Estimates from a network trained on simulations for known or invented materials.

Task: estimate the ML-r²SCAN+U+rVV10 on a learned potential's paths result for Mg migration by the vacancy mechanism in K2MgCo2Cl8 (P-1) (charge: 2, path: the easiest).
Answer: diffusion barrier 1.14 eV

Q: What does ML-HSE06 on a learned potential's paths give for Sc migration by the vacancy mechanism in KBeScSe3 (Cmcm) (charge: 2, path: the easiest)?
A: The diffusion barrier is 1.31 eV.

Task: estimate the ML-r²SCAN+rVV10 on a learned potential's paths result for F migration by the vacancy mechanism in PdSb2F12 (P-1) (charge: -1, path: the easiest).
Answer: diffusion barrier 0.53 eV

Task: estimate the ML-r²SCAN on a learned potential's paths result for vacancy-mediated yttrium self-diffusion in YCuZn (Cmcm) (path: the easiest).
Answer: diffusion barrier 0.99 eV

Q: What does ML-r²SCAN on a learned potential's paths give for vacancy-mediated copper self-diffusion in Cu2CoFeS4 (I-42m) (ion charge: 1, path: the easiest)?
A: The diffusion barrier is 0.85 eV.

Task: estimate the ML-HSE06 on a learned potential's paths result for vacancy-mediated calcium self-diffusion in Ca3GaSe4 (Pmn2_1) (ion charge: 1, path: the easiest).
Answer: diffusion barrier 0.81 eV

Q: What does ML-r²SCAN+rVV10 on a learned potential's paths give for diffusion of interstitial thallium in TlVPS5 (C2/m) (ion charge: 3, path: the easiest)?
A: The diffusion barrier is 0.37 eV.

Task: estimate the ML-r²SCAN+rVV10 on a learned potential's paths result for vacancy-mediated lithium self-diffusion in NaLiCdBr4 (Imma) (ion charge: 1, path: the easiest).
Answer: diffusion barrier 0.24 eV

Task: estimate the ML-r²SCAN+rVV10 on a learned potential's paths result for Pb migration by the interstitial mechanism in PbSe (Fm-3m) (charge: 2, path: the easiest).
Answer: diffusion barrier 0.72 eV

Task: estimate the ML-r²SCAN on a learned potential's paths result for vacancy-mediated oxygen self-diffusion in MnOs2O8 (P-1) (ion charge: -2, path: the easiest).
Answer: diffusion barrier 1.14 eV

Task: estimate the ML-r²SCAN+rVV10 on a learned potential's paths result for vacancy-mediated selenium self-diffusion in ZnSe (F-43m) (path: the easiest).
Answer: diffusion barrier 1.64 eV

Task: estimate the ML-HSE06 on a learned potential's paths result for vacancy-mediated hafnium self-diffusion in ZnGa2HfS6 (C2/c) (ion charge: 1, path: the easiest).
Answer: diffusion barrier 1.58 eV